formula; symmetry; case; method; remark; result
monoclinic SrLuTaS5; Cm; -; ML-r2SCAN; -; me* 0.7 m₀
SiC2N4 (110) [Pn-3m] grown on InGaP2 (100) [P-4m2] [zincblende (110)]; -; -; ML-r2SCAN+rVV10 with HSE06 band edges; -; valence band offset (SiC2N4 relative to InGaP2) -1.9 eV
tetragonal BaSrF4; I41/amd; Sr_{i} defect, at the defect's most favorable μ limit; ML-r2SCAN with HSE06 band edges; further charges may be stable; defect formation energy at mid-gap -2.1 eV
AuGaS2; Cc; Cu on Ga's site; ML-HSE06; further charges may be stable; acceptor ionization energy (0/1-) 0.2 eV
hexagonal Te; P63/mmc; isolated Ru solute atom; ML-r2SCAN; -; solution enthalpy referenced to the pure solute element 0.2 eV
orthorhombic Al3Sn2; Cmcm; Sn_Al–Al_Sn double antisite, charge: 0; ML-r2SCAN; -; ΔE for site exchange of a nearby atom pair 0.4 eV
hexagonal NaBeSb(11-20) surface; P63mc; from the bulk band edges; ML-HSE06; -; ionization potential (IP) 3.9 eV
orthorhombic Gd6NbCd2O12(010) surface; P212121; -; ML-r2SCAN; -; ionization potential (IP) 3.1 eV
orthorhombic KSi2N3; Cmc21; -; ML-r2SCAN, averaged at 300 K, over all directions; -; direction-averaged hole mass 1.6 m₀
monoclinic K3Y4Te8; C2/m; -; ML-HSE06; -; predicted bandgap 0.0 eV
orthorhombic CsSO2F; Pnma; -; an ML model of an optimally tuned hybrid with spin-orbit coupling; -; predicted bandgap 8.8 eV
RuAl2Ge; I4/mmm; (110) surface; ML-PBEsol; -; specific surface energy 1.0 J m-2
InSe monolayer supported on VTe2; -; -; ML-r2SCAN+rVV10 with HSE06 band edges; this method failed a lab check; electron injection barrier 0.8 eV
tetragonal Nb7In2Sn2B3; I4/mmm; -; ML-r2SCAN; without LO-TO splitting; highest Γ-point phonon frequency 638 cm^-1
PdSi (111) [Pnma]/NbSb2 (001) [C2/m]; -; -; ML-r2SCAN+rVV10; this method failed a lab check; work of separation per unit area 2.8 J m-2
In0.1875Al0.5625Ga0.25P/InxAl1−xP (x = 0.625) heterojunction grown on GaAs(001); -; -; ML-HSE06 + SOC; this method failed a lab check; conduction band offset (In0.625Al0.375P relative to In0.1875Al0.5625Ga0.25P) 0.3 eV